These calculated values have been blurred a little, so none is exact

When Cl(O) diffusing via V(O), q = +1 in θ-Al2O3 is calculated with approximate r2SCAN (remark: At the highest saddle the closed shell isn't the lowest electronic state), the migration barrier (along [0 1 0]) is 4.4 eV.
When Mg on Al's site next to Zn on Al's site in wurtzite AlN (P63mc) is calculated with approximate HSE06, the position of the -1/-2 level above the VBM is 1.66 eV.